Estimated by a model fitted to DFT

cubic Pd13Te3(100) with a rock-salt HoAs(100) overlayer | ML-r2SCAN+rVV10 | work of separation: 2.14 J m-2
hexagonal Re(0001) with a cubic PtAl(100) overlayer | ML-r2SCAN+rVV10 | work of separation: 3.81 J m-2